A fitted model's guesses for possibly hypothetical materials (not simulated directly)

ML-HSE06+SOC run on Al0.25Ga0.75As0.6875P0.3125/HgMgS (Hg content 31.25%) interface, coherently strained to (001)-oriented GaAs (remark: this method failed a lab check) finished: valence band step from the second layer to the first layer = 1.43 eV
ML-HSE06+SOC run on In0.1875Al0.8125As0.625P0.375/HgZnSe (Hg content 6.25%) interface, coherently strained to (110)-oriented GaAs (remark: this method failed a lab check) finished: valence band step from the second layer to the first layer = 0.35 eV
ML-HSE06+SOC run on AlAs0.875Sb0.125/In0.1875Ga0.8125As0.3125P0.375Sb0.3125 on Si(110) (remark: this method failed a lab check) finished: valence band step from the second layer to the first layer = -0.69 eV
ML-HSE06+SOC run on SiGe (Ge content 87.5%)/SiGe (Ge content 53.125%) interface, coherently strained to (110)-oriented Ge (remark: this method failed a lab check) finished: valence band step from the second layer to the first layer = 0.21 eV
ML-HSE06+SOC run on In0.6875Al0.3125As/Al0.75Ga0.25As0.25Sb0.75 on InP(001) (remark: this method failed a lab check) finished: valence band step from the second layer to the first layer = -0.48 eV
ML-HSE06+SOC run on InGaSb (In content 31.25%)/AlPSb (Sb content 87.5%) interface, coherently strained to (001)-oriented GaSb (remark: this method failed a lab check) finished: valence band step from the second layer to the first layer = 0.62 eV
ML-HSE06+SOC run on AlAs/AlAs0.8125P0.125Sb0.0625 interface, coherently strained to (001)-oriented GaAs (remark: this method failed a lab check) finished: valence band step from the second layer to the first layer = -0.12 eV
ML-HSE06+SOC run on InGaP (In content 50%)/CdSeTe (Te content 37.5%) interface, coherently strained to (001)-oriented InP (remark: this method failed a lab check) finished: valence band step from the second layer to the first layer = -0.14 eV
ML-HSE06+SOC run on AlSb/Al0.25Ga0.75As0.25Sb0.75 interface, coherently strained to (110)-oriented In0.125Al0.875Sb (remark: this method failed a lab check) finished: valence band step from the second layer to the first layer = -0.34 eV
ML-HSE06+SOC run on Ge/Al0.875Ga0.125As0.1875Sb0.8125 interface, coherently strained to (001)-oriented GaSb (remark: this method failed a lab check) finished: valence band step from the second layer to the first layer = 0.68 eV
ML-HSE06+SOC run on GaAs0.5P0.5/In0.25Al0.25Ga0.5As0.8125Sb0.1875 on GaAs0.875P0.125(110) (remark: this method failed a lab check) finished: valence band step from the second layer to the first layer = -0.56 eV
ML-HSE06+SOC run on In0.5625Al0.0625Ga0.375As/GaAs0.5625Sb0.4375 on AlAs0.9375P0.0625(001) (remark: this method failed a lab check) finished: valence band step from the second layer to the first layer = -0.42 eV
ML-HSE06+SOC run on Hg0.125Cd0.875Se/In0.125Al0.875Sb on InAs(001) (remark: this method failed a lab check) finished: valence band step from the second layer to the first layer = -1.12 eV
ML-HSE06+SOC run on In0.0625Al0.9375As/GaAs0.875P0.125 on GaAs(110) (remark: this method failed a lab check) finished: valence band step from the second layer to the first layer = -0.45 eV
ML-HSE06+SOC run on ZnSeTe (Te content 50%)/HgZnSe (Hg content 56.25%) interface, coherently strained to (001)-oriented Hg0.5625Zn0.4375Se (remark: this method failed a lab check) finished: valence band step from the second layer to the first layer = 0.18 eV
ML-HSE06+SOC run on GaSb/AlAsSb (Sb content 43.75%) interface, coherently strained to (110)-oriented GaP (remark: this method failed a lab check) finished: valence band step from the second layer to the first layer = 1.02 eV
ML-HSE06+SOC run on ZnSe/GaAs0.6875P0.3125 on Si0.75Ge0.25(001) (remark: this method failed a lab check) finished: valence band step from the second layer to the first layer = -0.73 eV
ML-HSE06+SOC run on Zn0.5Cd0.5Se/AlAs0.4375Sb0.5625 on InP(001) (remark: this method failed a lab check) finished: valence band step from the second layer to the first layer = -1.04 eV
ML-HSE06+SOC run on AlAsP (P content 75%)/In0.125Al0.875As0.125P0.875 interface, coherently strained to (001)-oriented GaAs0.4375P0.5625 (remark: this method failed a lab check) finished: valence band step from the second layer to the first layer = -0.01 eV
ML-HSE06+SOC run on GaSb/In0.25Al0.75P0.4375Sb0.5625 on Al0.75Ga0.25As0.1875Sb0.8125(001) (remark: this method failed a lab check) finished: valence band step from the second layer to the first layer = 0.62 eV
ML-HSE06+SOC run on In0.125Al0.875As0.5625Sb0.4375/In0.3125Al0.6875As0.9375P0.0625 interface, coherently strained to (001)-oriented In0.25Al0.75As (remark: this method failed a lab check) finished: valence band step from the second layer to the first layer = 0.53 eV
ML-HSE06+SOC run on In0.5Al0.5Sb/Al0.1875Ga0.8125P0.0625Sb0.9375 on InAs(001) (remark: this method failed a lab check) finished: valence band step from the second layer to the first layer = 0.05 eV
ML-HSE06+SOC run on AlSb/AlAsSb (Sb content 87.5%) interface, coherently strained to (001)-oriented In0.0625Al0.9375P (remark: this method failed a lab check) finished: valence band step from the second layer to the first layer = 0.12 eV
ML-HSE06+SOC run on InAs/GaPSb (Sb content 87.5%) interface, coherently strained to (001)-oriented In0.375Al0.625As (remark: this method failed a lab check) finished: valence band step from the second layer to the first layer = -0.56 eV